Surrogate-model predictions

crystal	functional	remark	interface separation energy [J/m^2]
rhombohedral perovskite LaCuO₃(112̄0) on orthorhombic Sc₂Se₃(001)	ML-estimated r2SCAN+rVV10	this method failed a lab check: work of separation	1.65
trigonal CaMg₂Sb₂(0001) on cubic Si(110)	ML-estimated r2SCAN+rVV10	-	1.13
P42/mnm RuO2(100) on P63/mmc MoS2(0001)	ML-estimated r2SCAN+rVV10	this method failed a lab check: work of separation	0.34
P63/m LaBr3(10-10) on C2/m Ga2O3(100)	ML-estimated r2SCAN+rVV10	-	0.2